Surrogate-model predictions (not calculations).

ML-DFT (r2SCAN) run on NaInWO3F4 (Cmc21) (remark: without LO-TO splitting) finished: ω_max(Γ) = 963 cm⁻¹
ML-r²SCANh run on CaBiTaO5 (P2_1/c) (remark: without LO-TO splitting) finished: ω_max(Γ) = 865 cm⁻¹
ML-r²SCAN+rVV10 run on LuAl7TeSe7S4 (P-1) (remark: without LO-TO splitting) finished: ω_max(Γ) = 495 cm⁻¹
ML-DFT (r2SCAN) run on NiInTe4S8 (F-43m) (remark: without LO-TO splitting) finished: ω_max(Γ) = 338 cm⁻¹
ML-r²SCAN+U run on NiBiGaO4 (Imma) (remark: without LO-TO splitting) finished: ω_max(Γ) = 628 cm⁻¹
ML-B3LYP run on Cs6K2Ga3P3O14 (Aea2) (remark: without LO-TO splitting) finished: ω_max(Γ) = 1107 cm⁻¹
ML-r²SCAN+rVV10 run on Sb4Te3 (R-3m) (remark: without LO-TO splitting) finished: ω_max(Γ) = 174 cm⁻¹
ML-DFT (r2SCAN) run on Zn5CaAl2O8F2 (Fmm2) (remark: without LO-TO splitting) finished: ω_max(Γ) = 797 cm⁻¹
ML-DFT (r2SCAN) run on TaUO5 (P1) (remark: without LO-TO splitting) finished: ω_max(Γ) = 870 cm⁻¹
ML-DFT (r2SCAN) run on CaGa2O4 (Pnma) (remark: without LO-TO splitting) finished: ω_max(Γ) = 685 cm⁻¹
ML-r²SCAN+rVV10 run on OsMoS4 (P-6m2) (remark: without LO-TO splitting) finished: ω_max(Γ) = 471 cm⁻¹
ML-DFT (r2SCAN) run on Pd2PtAu (P4/mmm) (remark: without LO-TO splitting) finished: ω_max(Γ) = 206 cm⁻¹